# Properties predicted by machine learning for real and hypothetical materials

crystal & space group & system & functional & remark & result \\
\hline
melt-quenched amorphous Ta$_{14.2}$Ti$_{8.2}$Si$_{6.3}$Bi$_{2.8}$O$_{68.6}$ & - & - & ML-r2SCAN+rVV10 & a learned potential made the glass & density 5.85 g/cm³ \\
orthorhombic GeAsSe(001) covered by cubic GaP(110) & - & - & ML-r2SCAN+rVV10 with HSE06 band edges & - & valence offset (film less substrate) 0.55 eV \\
Ba$_{2}$ZnWO$_{6}$ & Fm-3m, #225 & - & ML-r²SCAN & - & shear modulus 66 GPa \\
Mg$_{5}$Sn$_{4}$ & Cmce, #64 & - & ML-r²SCAN & - & energy of formation -0.09 eV/atom \\
CsMg(BF$_{4}$)$_{3}$ & R3c, #161 & Mg vacancy (VMg) & ML-r2SCAN with HSE06 band edges & further charges may be stable & transition level above valence band (0/-1) 2.77 eV \\
β-Ga$_{2}$O$_{3}$/β-Ga$_{0.5}$Al$_{1.5}$O$_{3}$ interface, strained to β-Ga$_{2}$O$_{3}$ (−201) & - & - & an ML model of a dielectric-dependent hybrid with spin–orbit coupling & this method failed a lab check & hole barrier from the first layer into the second 0.36 eV \\
Ca4AlCu12Ni3 & P-42m & - & ML-r²SCAN & - & shear modulus 36.0 GPa \\
BiAuS$_{2}$ & Pnnm, #58 & (010) face & ML-r²SCAN & - & ionization energy 5.63 eV \\
Zr & P6/mmm, #191 & dilute Ge impurity & ML-r²SCAN & - & heat of solution from its element -1.08 eV \\
bilayer TaNi$_{2}$S$_{2}$ & - & - & ML-r2SCAN+rVV10 & this method failed a lab check & work of separation 0.379 J/m² \\
HfO$_{2}$/Ni$_{3}$Ti interface, with 4.5 interfacial O atoms per nm² & - & - & ML-r²SCAN & a learned potential made the glass; this method failed a lab check & effective work function 4.38 eV \\
La & Fd-3m, #227 & dilute Ti impurity & ML-r²SCAN & - & heat of solution from its element 0.95 eV \\
melt-quenched amorphous Si$_{17.2}$Ta$_{10.1}$La$_{5.2}$O$_{67.5}$ & - & - & ML-r²SCAN & a learned potential made the glass & formation energy -3.06 eV/atom \\
La$_{2}$Pd$_{2}$S$_{5}$ & Amm2, #38 & (001) face, from the bulk band edges & ML-r²SCAN & - & ionization energy 5.62 eV \\
Bi$_{2}$Pd(TeO$_{3}$)$_{4}$ & P2$_{1}$/c, #14 & - & ML-r²SCAN & - & hole mass 9.7 m_e \\
Cs$_{2}$La$_{2}$PaSe$_{6}$ & C2/m, #12 & at T = 300 K & ML-r2SCAN+rVV10 & - & isotopically pure lattice thermal conductivity 1.34 W/(m K) \\
hexagonal Sc$_{5}$Ge$_{3}$(10-11) on a tetragonal Cu$_{2}$WS$_{4}$(001) substrate & - & - & ML-r2SCAN+rVV10 with HSE06 band edges & this method failed a lab check & electron barrier 0.62 eV \\
V(110) on ZnGa$_{2}$O$_{4}$(001) (spinel type) & - & - & ML-r2SCAN+rVV10 & this method failed a lab check & work of separation 2.49 J/m² \\
Au$_{2}$ZnSiTe$_{3}$S & P-1, #2 & - & ML-r2SCANh & - & predicted band gap 1.32 eV \\
bilayer Sr$_{3}$Fe$_{2}$O$_{5}$Br$_{2}$ & - & - & ML-r2SCAN+rVV10 & this method failed a lab check & work of separation 0.317 J/m² \\
Ag$_{6}$ZnGa$_{8}$ & R-3, #148 & vacancy-mediated Ga self-diffusion, path: the easiest & ML-r2SCAN on a learned potential's paths & - & migration barrier 0.53 eV \\
Zr3SnS & Pnma & S and Sn on each other's sites, charge: 0 & ML-r²SCAN & - & energy to exchange two nearby atoms 1.62 eV \\
trigonal SiTe$_{2}$(10-10) on a TiO$_{2}$(101) (I4$_{1}$/amd) substrate & - & - & ML-r2SCAN+rVV10 with HSE06 band edges & this method failed a lab check & electron barrier 0.39 eV \\
HfPd3 on AlN(000-1) & - & - & ML-r²SCAN & - & interface energy 2.15 J/m² \\
hexagonal Hf$_{5}$Si$_{3}$(10-11)/hexagonal Pt$_{2}$B(0001) junction & - & - & ML-r2SCAN+rVV10 & this method failed a lab check & work of separation 4.40 J/m² \\
ZrO$_{2}$/crystalline NiOs interface & - & - & ML-r²SCAN & a learned potential made the glass & unrelaxed work of separation 1.83 J/m² \\
SrLaMgTaO6 & Pc & W on Ta's site & ML-r2SCAN with HSE06 band edges & further charges may be stable & transition level above valence band (+1/0) 4.01 eV \\
EuAg$_{5}$ & P6/mmm, #191 & - & ML-r²SCAN & - & bulk modulus 73 GPa \\
P63/mmc Mg(0001) on P63/mmc Er(10-11), fit 4 & - & - & ML-r2SCAN+rVV10 & this method failed a lab check & work of separation 1.84 J/m² \\
FeMoS$_{4}$ & P-1, #2 & - & ML-r2SCAN+U & - & shear modulus 17.4 GPa \\
stack with a mixed oxide of aluminum (50%) and magnesium (50%) between amorphous SiO$_{2}$ and amorphous HfO$_{2}$ & - & - & ML-r²SCAN & a learned potential made the glass; this method failed a lab check; the HfO2 is largely crystalline & threshold shift -0.129 V \\
melt-quenched amorphous La$_{21.6}$Si$_{19.2}$O$_{36.1}$N$_{23.1}$ & - & - & an ML model of a learned potential & - & density 5.00 g/cm³ \\